# Values estimated by a neural network for known or invented materials

[ML-r²SCAN+rVV10 with HSE06 band edges] hexagonal CuS(0001)/NaCl-type LiI(110) interface (remark: this method failed a lab check): electron barrier = 2.60 eV
[ML-r²SCAN+rVV10 with HSE06 band edges] tetragonal VNi3(101)/cubic Y2O3(110) interface (remark: this method failed a lab check): electron barrier = 1.28 eV
[ML-r²SCAN+rVV10 with HSE06 band edges] tetragonal Zr5Te4(110)/tetragonal AlGaAs2(112) [zincblende (110)] interface (remark: this method failed a lab check): electron barrier = 0.88 eV
[ML-r²SCAN+rVV10 with HSE06 band edges] cubic FeCo(110)/cubic Li2Te(110) interface, fit 2 (remark: this method failed a lab check): electron barrier = 0.77 eV
[ML-r²SCAN+rVV10 with HSE06 band edges] cubic TiN(100)/tetragonal PtS(101) interface (remark: this method failed a lab check): electron barrier = 0.76 eV
[ML-r²SCAN+rVV10 with HSE06 band edges] A15 Nb3Te(110)/sillenite-type Bi12GeO20(100) interface (remark: this method failed a lab check): electron barrier = 0.73 eV
[ML-r²SCAN+rVV10 with HSE06 band edges] tetragonal NbP(001)/hexagonal ZnS(0001)A [4H polytype] interface (remark: this method failed a lab check): electron barrier = 1.69 eV
[ML-r²SCAN+rVV10 with HSE06 band edges] hexagonal Cd(0001)/cubic SrN2O6(110) interface (remark: this method failed a lab check): electron barrier = 0.71 eV